Estimated by a model fitted to DFT

beta-Si$_{3}$N$_{4}$, Al–O complex (AlSi–ON) / ML-estimated HSE / pair binding energy for Fermi energy at the conduction band edge (positive means attraction): -1.57 eV
4H-SiC, P–Cr complex (P$_{Si}$–Cr$_{i}$) / ML-predicted HSE / pair binding energy for Fermi energy at mid-gap (positive means attraction): -0.33 eV
anatase (TiO$_{2}$), Cu–Na complex (CuTi–NaTi) / ML-HSE / pair binding energy for Cu$_{Ti}^{-3}$ + Na$_{Ti}^{-3}$ ⇌ (Cu$_{Ti}$–Na$_{Ti}$)$^{-6}$ (positive means attraction): -0.7 eV
monoclinic Ga$_{2}$O$_{3}$, Li–N complex (Li$_{Ga}$–N$_{i}$) / surrogate HSE / pair binding energy for Li$_{Ga}^{-2}$ + N$_{i}^{+1}$ ⇌ (Li$_{Ga}$–N$_{i}$)$^{-1}$ (positive means attraction): 1.79 eV
diamond-cubic Si [Fd-3m, No. 227], diffusion of the Nb$_{Si}$-V$_{Si}$ complex, charge state +1 / ML-estimated r²SCAN / migration barrier: 1.89 eV
MgO [Fm-3m], Ca on Mg's site next to interstitial N / ML-predicted HSE / pair binding energy for neutral pair from neutral constituents (positive means attraction): 0.16 eV
α-Al2O3 [R-3c], Ga on Al's site next to Sr on Al's site / ML-estimated HSE (remark: shallow levels aren't counted) / transition level ε(+1/0) measured from the VBM: 0.8 eV
α-quartz SiO2 [P3221], Zr on Si's site next to interstitial C / ML-predicted HSE / pair binding energy for Zr$_{Si}^{0}$ + C$_{i}^{+2}$ ⇌ (Zr$_{Si}$–C$_{i}$)$^{+2}$ (positive means attraction): 0.71 eV